Estimates for ideal, clean interfaces

With ML-predicted r2SCAN+rVV10, we obtain for VNi3(101) (I4/mmm) covered by NdCd(110) (Pm-3m) an interface separation energy of 3.5 J/m^2.